CuZn2GaTe4 in I-42m, tetragonal was studied in ML-r2SCAN, where its average LTC at room temperature excluding isotope scattering, from r2SCAN Boltzmann transport calculations equals 12.3 W/m-K.
LaRu2 (111) deposited on BaSe3 (100) was studied in ML-r2SCAN+rVV10 with HSE06 band edges (remark: this method failed a lab check), where its φBn equals 0.80 eV.
Ni2V5O15 in Pmm2, orthorhombic was studied in ML-HSE06, where its predicted bandgap equals 0.50 eV.
zinc diselenide in Pa-3, cubic was studied in ML-r2SCAN, where its average LTC at room temperature excluding isotope scattering, from r2SCAN Boltzmann transport calculations equals 1.49 W/m-K.
Within ML-r2SCAN, Ca12SiC23 in Pm, monoclinic is found to have a ΔHf of -0.13 eV per atom.
VZn3Re2BO14 in R3m, rhombohedral was studied in ML-r2SCAN, where its optical dielectric constant equals 3.14.
S on the Sb site (S_Sb) in InSbS3 in C2/m, monoclinic was studied in ML-r2SCAN+rVV10 with HSE06 band edges (remark: further charges may be stable), where its (0/−) charge transition level above the VBM equals 0.59 eV.
Within ML-r2SCAN+rVV10, Ba3Sc4B2Se12 in Pnma, orthorhombic is found to have a mh* of 1.04 m_0.
Within ML-r2SCAN+U, the (10-12) surface of Sr3Ti2TcO9 in P-3m1 (from the bulk band edges) is found to have an IP of 5.11 eV.
Within ML-HSE06, Mg2SbN in P63/mmc, hexagonal is found to have a predicted bandgap of 0.00 eV.
RbCeSe17S3 in C2/m, monoclinic was studied in ML-GW (G₀W₀@HSE06), where its predicted bandgap equals 2.02 eV.
Within ML-r2SCAN+rVV10, a-Ge0.56Nb0.24Hf0.15Te0.05Ox (remark: a learned potential made the glass) is found to have a mass density (ρ) of 4.69 g/cm³.
Within ML-r2SCAN, Ba4As2Te in Cc is found to have an average LTC at room temperature excluding isotope scattering, from r2SCAN Boltzmann transport calculations of 0.88 W/m-K.
Au (100)/ScAlCO (01-12), lattice match 2 was studied in ML-r2SCAN+rVV10 (remark: this method failed a lab check), where its ideal work of separation equals 1.63 J m⁻².
Within ML-r2SCAN with HSE06's shift, a-Sn0.68Ge0.17W0.15Ox (remark: a learned potential made the glass; this method failed a lab check) is found to have a predicted Eg (Tauc) of 3.21 eV.
RbMg4As3(100) in P4/mmm, tetragonal was studied in an ML model of the study of adsorption in HSE06+D4 (starting from r2SCAN's structures), where its energy of adsorption of CO from the D4-corrected HSE06 hybrid functional equals -0.44 eV.